Machine-learning estimates, not calculations

Crystal, Method, Work of separation [J/m²]
orthorhombic Y4C5(100) with a tetragonal FeNi(001) overlayer, estimated r²SCAN+rVV10, 1.76
Pnma Cr3C(010) on C2/m NbAs2(001), estimated r²SCAN+rVV10, 4.83